# Surrogate-model predictions for known or invented materials (not simulated directly)

With ML-r2SCAN meta-GGA, we obtain for a dilute Y impurity in A15 tungsten a solution enthalpy referenced to the pure solute element of 2.91 eV.
Calculations on a dilute Ag solute in C [P63/mmc] with ML-r²SCAN+rVV10 yield a solution enthalpy referenced to the pure solute element of 7.61 eV.